Output of a DFT surrogate (not calculations).

When the junction between BiScO3 and AgTaxSb1−xO3 (x = 0.25) on a (001) La0.5Bi0.5ScO3 substrate is calculated with an ML model of a dielectric-dependent hybrid + SOC (remark: this method failed a lab check), the electron barrier from the first layer into the second is -1.7 eV. We ran an ML model of a dielectric-dependent hybrid + SOC on the junction between KTaO3 and LaScO3 on a (001) BaHf0.75Ti0.25O3 substrate (remark: this method failed a lab check) and found that its electron barrier from the first layer into the second is 2.4 eV. When the junction between LaxBi1−xScO3 (x = 0.5) and KTaO3 on a (001) Ba0.5Pb0.5HfO3 substrate is calculated with an ML model of a dielectric-dependent hybrid + SOC (remark: this method failed a lab check), the electron barrier from the first layer into the second is -0.9 eV. When the junction between PbTixGe1−xO3 (x = 0.5) and NaNbxSb1−xO3 (x = 0.75) on a (001) NdScO3 substrate is calculated with an ML model of a dielectric-dependent hybrid + SOC (remark: this method failed a lab check), the electron barrier from the first layer into the second is -0.6 eV. We ran an ML model of a dielectric-dependent hybrid + SOC on the junction between β-Al0.5In0.25Ga1.25O3 and β-Al1.5In0.25Ga0.25O3 on a (010) β-AlGaO3 substrate (remark: this method failed a lab check) and found that its electron barrier from the first layer into the second is 0.8 eV. We ran an ML model of a dielectric-dependent hybrid + SOC on BaSnO3/KTa0.75Nb0.25O3 on Sr0.5Pb0.5Zr0.75Ge0.25O3(001) (remark: this method failed a lab check) and found that its electron barrier from the first layer into the second is 0.4 eV. We ran an ML model of a dielectric-dependent hybrid + SOC on the junction between β-(AlxGa1−x)2O3 (x = 0.25) and β-AlxIn1−xGaO3 (x = 0.75) on a (010) β-Al0.25Ga1.75O3 substrate (remark: this method failed a lab check) and found that its electron barrier from the first layer into the second is 0.0 eV. We ran an ML model of a dielectric-dependent hybrid + SOC on the junction between AgTaxSb1−xO3 (x = 0.25) and BiScO3 on a (001) CaZrO3 substrate (remark: this method failed a lab check) and found that its electron barrier from the first layer into the second is 1.7 eV. When the junction between SrHfxTi1−xO3 (x = 0.5) and AgNbO3 on a (001) PrScO3 substrate is calculated with an ML model of a dielectric-dependent hybrid + SOC (remark: this method failed a lab check), the electron barrier from the first layer into the second is -1.5 eV. When the junction between KNbO3 and BaxSr1−xHfO3 (x = 0.5) on a (001) SnScO3 substrate is calculated with an ML model of a dielectric-dependent hybrid + SOC (remark: this method failed a lab check), the electron barrier from the first layer into the second is 2.7 eV. When β-Al1.5In0.5O3/β-Al0.75In0.5Ga0.75O3 on β-In0.25Ga1.75O3(010) is calculated with an ML model of a dielectric-dependent hybrid + SOC (remark: this method failed a lab check), the electron barrier from the first layer into the second is -0.8 eV. When Ba0.5Sr0.5HfO3/YLuO3 on SrZr0.25Hf0.75O3(001) is calculated with an ML model of a dielectric-dependent hybrid + SOC (remark: this method failed a lab check), the electron barrier from the first layer into the second is 1.1 eV. We ran an ML model of a dielectric-dependent hybrid + SOC on Sr0.5Pb0.5Hf0.25Sn0.75O3/Ba0.5Sr0.5TiO3 on BaHf0.75Sn0.25O3(001) (remark: this method failed a lab check) and found that its electron barrier from the first layer into the second is -1.2 eV. When the junction between β-(AlxIn1−x)2O3 (x = 0.75) and β-(AlxGa1−x)2O3 (x = 0.375) on a (010) β-Al0.75Ga1.25O3 substrate is calculated with an ML model of a dielectric-dependent hybrid + SOC (remark: this method failed a lab check), the electron barrier from the first layer into the second is 0.1 eV. We ran an ML model of a dielectric-dependent hybrid + SOC on the junction between SrxCa1−xTiO3 (x = 0.5) and PbZrxSn1−xO3 (x = 0.25) on a (001) CaZr0.5Ge0.5O3 substrate (remark: this method failed a lab check) and found that its electron barrier from the first layer into the second is 0.3 eV. We ran an ML model of a dielectric-dependent hybrid + SOC on the junction between BaZrO3 and KNbO3 on a (001) Sr0.5Pb0.5HfO3 substrate (remark: this method failed a lab check) and found that its electron barrier from the first layer into the second is -2.0 eV. When the junction between PbTiO3 and LaxY1−xInO3 (x = 0.5) on a (001) YScO3 substrate is calculated with an ML model of a dielectric-dependent hybrid + SOC (remark: this method failed a lab check), the electron barrier from the first layer into the second is 1.6 eV. We ran an ML model of a dielectric-dependent hybrid + SOC on LaScO3/NaSbO3 on SrTiO3(001) (remark: this method failed a lab check) and found that its electron barrier from the first layer into the second is -3.7 eV. We ran an ML model of a dielectric-dependent hybrid + SOC on the junction between β-(AlxGa1−x)2O3 (x = 0.375) and β-(AlxGa1−x)2O3 (x = 0.625) on a (010) β-Al0.25In0.25Ga1.5O3 substrate (remark: this method failed a lab check) and found that its electron barrier from the first layer into the second is 0.5 eV. When the junction between β-(InxGa1−x)2O3 (x = 0.125) and β-AlInxGa1−xO3 (x = 0.5) on a (−201) β-Al0.5In0.25Ga1.25O3 substrate is calculated with an ML model of a dielectric-dependent hybrid + SOC (remark: this method failed a lab check), the electron barrier from the first layer into the second is 0.4 eV. When the junction between β-Al0.25In0.25Ga1.5O3 and β-(AlxGa1−x)2O3 (x = 0.75) on a (−201) β-Al0.5In0.5GaO3 substrate is calculated with an ML model of a dielectric-dependent hybrid + SOC (remark: this method failed a lab check), the electron barrier from the first layer into the second is 1.0 eV. We ran an ML model of a dielectric-dependent hybrid + SOC on β-Al0.75Ga1.25O3/β-Al1.5In0.5O3 on β-Al1.5In0.25Ga0.25O3(−201) (remark: this method failed a lab check) and found that its electron barrier from the first layer into the second is 0.4 eV. When the junction between LaScxIn1−xO3 (x = 0.5) and PbSnO3 on a (001) Ba0.5Sr0.5TiO3 substrate is calculated with an ML model of a dielectric-dependent hybrid + SOC (remark: this method failed a lab check), the electron barrier from the first layer into the second is -2.9 eV. When the junction between β-(AlxIn1−x)2O3 (x = 0.75) and β-AlInxGa1−xO3 (x = 0.5) on a (010) β-Al1.25Ga0.75O3 substrate is calculated with an ML model of a dielectric-dependent hybrid + SOC (remark: this method failed a lab check), the electron barrier from the first layer into the second is -0.9 eV. We ran an ML model of a dielectric-dependent hybrid + SOC on the junction between LaInO3 and BaSnO3 on a (001) SrSnO3 substrate (remark: this method failed a lab check) and found that its electron barrier from the first layer into the second is -2.3 eV. When K0.5Na0.5Ta0.5Sb0.5O3/KNbO3 on AgNbO3(001) is calculated with an ML model of a dielectric-dependent hybrid + SOC (remark: this method failed a lab check), the electron barrier from the first layer into the second is -1.9 eV. When the junction between AgNbO3 and YInO3 on a (001) PrScO3 substrate is calculated with an ML model of a dielectric-dependent hybrid + SOC (remark: this method failed a lab check), the electron barrier from the first layer into the second is 1.9 eV. We ran an ML model of a dielectric-dependent hybrid + SOC on Ba0.5Pb0.5Ti0.75Ge0.25O3/LaSc0.75Lu0.25O3 on LaAlO3(001) (remark: this method failed a lab check) and found that its electron barrier from the first layer into the second is 2.9 eV. When the junction between KTaxNb1−xO3 (x = 0.5) and BaxSr1−xGeO3 (x = 0.5) on a (001) LSAT substrate is calculated with an ML model of a dielectric-dependent hybrid + SOC (remark: this method failed a lab check), the electron barrier from the first layer into the second is -1.4 eV. When the junction between β-AlInxGa1−xO3 (x = 0.25) and β-Al1.25In0.25Ga0.5O3 on a (−201) β-Sc2O3 substrate is calculated with an ML model of a dielectric-dependent hybrid + SOC (remark: this method failed a lab check), the electron barrier from the first layer into the second is 0.2 eV. We ran an ML model of a dielectric-dependent hybrid + SOC on the junction between β-Al1.25In0.5Ga0.25O3 and β-Al0.75In0.5Ga0.75O3 on a (−201) β-Al0.5Ga1.5O3 substrate (remark: this method failed a lab check) and found that its electron barrier from the first layer into the second is -0.4 eV. When the junction between Ba0.5Pb0.5Zr0.5Sn0.5O3 and LaScO3 on a (001) BiSc0.25Lu0.75O3 substrate is calculated with an ML model of a dielectric-dependent hybrid + SOC (remark: this method failed a lab check), the electron barrier from the first layer into the second is 1.5 eV.